ML estimates for possibly hypothetical materials (not simulated directly).

Formula  Symmetry  System  Functional  Remark  Result
face-centered cubic gold  -  isolated Co impurity  ML-r2SCAN  -  enthalpy of dissolution of the solute from its elemental form 0.64 eV
Sc$_2$Pt–AlGaN$_2$ (0001) interface  -  -  ML-r2SCAN with HSE06 band edges  this method failed a lab check  electron Schottky barrier 1.07 eV
Cd(0001) on K-ended KMgF3(001) (cubic perovskite structure)  -  -  ML-r2SCAN+rVV10 with HSE06 band edges  -  electron Schottky barrier 4.78 eV
orthorhombic SrCeAsP  I2$_1$2$_1$2$_1$, No. 24  -  ML-r2SCAN and r2SCAN+rVV10  -  electronic contribution to the dielectric constant 13.5